Machine-learning estimates, not calculations

According to estimated r2SCAN, diffusing Bi interstitials carrying total charge +3 in In2O3 (bixbyite) has an activation energy for migration of 1.52 eV. According to estimated HSE06, K_C + V_C complex [-1] in 3C-SiC has a migration energy of 4.67 eV. At the ML-predicted HSE06 level, the Nb_Zr–V_Zr complex in the -3 charge state in ZrO2 (P42/nmc) (tetragonal) shows a long-range migration barrier of 3.42 eV. According to ML-predicted HSE06, interstitially diffusing Se [0] in α-quartz SiO2 has a kinetic barrier to long-range diffusion of 0.72 eV. According to surrogate HSE06, mobile interstitial W with charge +6 in Al2O3 (C2/m) (θ-phase) has a diffusion barrier of 2.54 eV. At the ML-estimated r2SCAN level, the S_Te–V_Te complex carrying total charge 0 in ZnTe (zinc-blende) shows a hopping barrier for long-range diffusion of 1.95 eV. According to ML-estimated HSE06, C atom at an interstitial site carrying total charge +4 in Si2N2O (Cmc21) (orthorhombic) has a hopping barrier for long-range diffusion of 1.73 eV. According to estimated DFT (r2SCAN), vanadium diffusing interstitially in BAs (F-43m) (zinc-blende, charge state 0) has a migration barrier of 2.5 eV. According to surrogate r2SCAN, O in interstitial configuration in C54 TiSi2 has a rate-limiting migration barrier of 1.07 eV. According to ML-predicted r2SCAN, vacancy-mediated Zr_Zn (V_Zn partner) carrying total charge 0 in ZnS (F-43m) (zinc-blende) has an energy barrier for diffusion (excluding formation) of 1.57 eV. At the ML-predicted r2SCAN level, migration of interstitial Co in Y2O3 (Ia-3) (bixbyite, charge +3) shows a kinetic barrier to long-range diffusion of 1.62 eV.